Neither calculated nor measured, every value below is a machine-learned model's estimate of what the named method would find. Some random noise has been added.

Evaluating the work of separation (relaxed, with the impurity staying on whichever surface gives the lower energy) for Nb(110) deposited over a sheet density of 5.8e14 carbon atoms per cm² on PtCoO₂(011̄2) (remark: not checked against measurements) with ML-r²SCAN gives 2.7 J/m2.
Property: relaxed work of separation (cost per unit area of detaching the film, with the impurity on the more favourable face); system: LaAlO₃(112̄0) coated with K(110), with 1.1e15 phosphorus atoms per square centimetre at the boundary (remark: this method failed a lab check: a work of adhesion's change between two substrates); ML-r²SCAN+rVV10 value: 0.38 J/m2.
In this work, the association energy (energy released on pairing) for neutral defects for the (Co_Hf + v_O) complex in ferroelectric orthorhombic HfO₂ at the ML-HSE level is about 4.3 eV.
Here the pair binding energy (isolated defects minus complex) for neutral pair from neutral constituents for Se on C's site next to interstitial Ni in 4H-SiC (P63mc) is given by ML-HSE as 0.6 eV.
With ML-r²SCAN, the best-site segregation energy for the Se_Si substitutional defect in the interfacial region of CaGe₂/Si(111) (remark: an idealized interface) is -1.7 eV.
For Naᵢ-Clᵢ in cassiterite (tin dioxide), the complex binding energy (neutral pair from neutral constituents, positive means attraction) expected from ML-HSE is 2.23 eV.
Our ML-HSE estimate of the defect-pair binding energy for an extra aluminum atom on the monolayer directly beside an adsorbed scandium atom in 1L-WSe₂ (remark: all defects neutral) is 1.7 eV.
At the ML-r²SCAN level, the segregation energy (dopant energy at the best interface site minus that inside the semiconductor) for one lithium atom in an interstitial position at the interface of a-Sc₀.₈Y₀.₂O₁.₅ on Si(001) (remark: an idealized interface; a learned potential made the glass) is -1.9 eV.
